formula  symmetry  method  shear modulus [GPa]
CsNaSb2  Pnma, No. 62  ML-r2SCAN+rVV10  8.7
Sm8Lu4Ni3O21  P31c  ML-r2SCAN+U  61